Surrogate-model predictions for possibly hypothetical materials (not calculations)

When Cs₂P₃ (111) deposited on Bi₁₂GeO₂₀ (110) is calculated with ML-r2SCAN+rVV10 with HSE06 band edges, the valence offset (film less substrate) is 2.34 eV. We ran ML-r2SCAN+rVV10 with HSE06 band edges on Sc₄C₃ (100) deposited on Ca₃SnO (100) and found that its valence offset (film less substrate) is -0.46 eV. We ran ML-r2SCAN+rVV10 with HSE06 band edges on La₂O₂Se (0001) deposited on CaMnO₃ (010) and found that its valence offset (film less substrate) is 1.39 eV. When BiCuS₂ (001) deposited on AlInAs₂ (001) [zincblende (100)] is calculated with ML-r2SCAN+rVV10 with HSE06 band edges, the valence offset (film less substrate) is -0.96 eV. When BaO₂ (001) deposited on GeSb₂Te₄ (0001) is calculated with ML-r2SCAN+rVV10 with HSE06 band edges, the valence offset (film less substrate) is -1.14 eV. We ran ML-r2SCAN+rVV10 with HSE06 band edges on AlAs (110) deposited on La₂SiO₅ (100), fit 2 and found that its valence offset (film less substrate) is 2.94 eV. When TbNiSb (110) deposited on NaInSe₂ (101̄4) is calculated with ML-r2SCAN+rVV10 with HSE06 band edges (remark: 4f levels left out), the valence offset (film less substrate) is 1.70 eV. When Cu₂ZnSnSe₄ (100) deposited on Ba₂ZnO₃ (001) is calculated with ML-r2SCAN+rVV10 with HSE06 band edges, the valence offset (film less substrate) is 1.71 eV. We ran ML-r2SCAN+rVV10 with HSE06 band edges on F-43m CdSe(100) on Fm-3m Xe(100) and found that its valence offset (film less substrate) is 2.57 eV. We ran ML-r2SCAN+rVV10 with HSE06 band edges on CaTiO₃ (001) deposited on SrTiO₃ (110) and found that its valence offset (film less substrate) is -0.39 eV. We ran ML-r2SCAN+rVV10 with HSE06 band edges on Im-3 IrAs3(110) on I4/mmm Bi2O2Te(103) and found that its valence offset (film less substrate) is 0.85 eV. When PbSb₂O₆ (112̄0) deposited on hexagonal MoTe₂ (0001), fit 2 is calculated with ML-r2SCAN+rVV10 with HSE06 band edges, the valence offset (film less substrate) is -2.02 eV. When SnO₂ (110) deposited on SrTiO₃ (110), fit 2 is calculated with ML-r2SCAN+rVV10 with HSE06 band edges, the valence offset (film less substrate) is -0.62 eV. When I41/amd HfSiO4(110) on F-43m GaSb(110) is calculated with ML-r2SCAN+rVV10 with HSE06 band edges, the valence offset (film less substrate) is -4.77 eV. When GaSe (0001) [P6₃/mmc] deposited on MgF₂ (100) is calculated with ML-r2SCAN+rVV10 with HSE06 band edges, the valence offset (film less substrate) is 5.94 eV. When P42/nmc ZrO2(001) on P-3m1 CaMg2As2(10-11), fit 2 is calculated with ML-r2SCAN+rVV10 with HSE06 band edges, the valence offset (film less substrate) is -4.54 eV. When Fm-3m Xe(110) on P-4m2 InGaAs2(100) [zincblende (110)] is calculated with ML-r2SCAN+rVV10 with HSE06 band edges, the valence offset (film less substrate) is -3.41 eV. We ran ML-r2SCAN+rVV10 with HSE06 band edges on K₂O (111) deposited on Bi₄Ge₃O₁₂ (100) and found that its valence offset (film less substrate) is 1.97 eV. We ran ML-r2SCAN+rVV10 with HSE06 band edges on rhombohedral CuAlO₂ (011̄2) deposited on AlGaAs₂ (100) [zincblende (110)] and found that its valence offset (film less substrate) is -1.20 eV. When Fm-3m Cs2SnCl6(111) on I-42d AgAlTe2(101) is calculated with ML-r2SCAN+rVV10 with HSE06 band edges, the valence offset (film less substrate) is -2.97 eV. When InS (010) deposited on orthorhombic CsPbBr₃ (010) is calculated with ML-r2SCAN+rVV10 with HSE06 band edges, the valence offset (film less substrate) is -0.39 eV. We ran ML-r2SCAN+rVV10 with HSE06 band edges on La₂O₂Te (101) deposited on RbAgO (110) and found that its valence offset (film less substrate) is 1.92 eV. We ran ML-r2SCAN+rVV10 with HSE06 band edges on CaO (100) deposited on Sb₂Se₃ (100) and found that its valence offset (film less substrate) is -0.34 eV. We ran ML-r2SCAN+rVV10 with HSE06 band edges on monoclinic HfZrO₄ (001) [ferroelectric hafnia (100)] deposited on Si (110), fit 4 and found that its valence offset (film less substrate) is -4.03 eV.